Machine-learning estimates, not calculations

Formula & Symmetry & System & Method & Remark & Result \\
\hline
In2O3 & Ia-3 & Zr_int, q = +2, bixbyite & estimated r2SCAN & - & kinetic barrier to long-range diffusion 1.73 eV \\
diamond cubic Si & - & nearest-neighbour pair of the Cl_i defect and a single Pt atom replacing Si & ML-estimated HSE06 & shallow levels aren't counted & +1/0 charge-state transition energy above the VBM 0.58 eV \\
zinc-blende BAs & - & As in place of one B atom paired with O at an As site & ML-predicted HSE06 & - & binding energy (attraction positive) for As_B(0) + O_As(-1) → As_B–O_As(-1) 2.27 eV \\
HfO2 & P21/c & +1 state of P_O bound to a nearest-neighbour O vacancy, monoclinic & ML-predicted HSE06 & - & rate-limiting migration barrier 2.61 eV \\
rutile SnO2 & P42/mnm & first-neighbour pair formed by the La_Sn substitutional defect and the Si-on-Sn substitution & ML-estimated HSE06 & - & reaction energy gain for La_Sn(0) + Si_Sn(0) → La_Sn–Si_Sn(0) 1.02 eV \\
β-Si3N4 & P63/m & As_Si-C_Si pair & surrogate HSE06 & shallow levels aren't counted & -3/-5 level, VBM-referenced 5.6 eV \\
wurtzite GaN & - & Hf_Ga substitution paired with interstitial H & estimated HSE06 & shallow levels aren't counted & +2/0 charge-state transition energy above the VBM 2.1 eV \\
α-Al2O3 & - & Cl at an O site paired with interstitial O & estimated HSE06 & shallow levels aren't counted & +1/-1 level, VBM-referenced 3.68 eV \\
wurtzite AlN & - & first-neighbour pair formed by one Be atom in place of a host Al atom and the Ta-on-Al substitution & estimated HSE06 & - & neutral-state association energy 4.11 eV \\
BN & F-43m & 1NN complex of Ti at a site normally held by B with Na substituting for B & surrogate HSE06 & - & fixed-charge binding energy (q = -1) 1.98 eV \\
monoclinic ZrO2 & P21/c & nearest-neighbour pair of As on the O sublattice and the F_O substitutional defect & ML-estimated HSE06 & - & pair binding energy at total charge 0 0.5 eV \\
SiC & - & W_Si–V_Si complex in charge state 0, 3C & ML-estimated r2SCAN & - & migration enthalpy 5.41 eV \\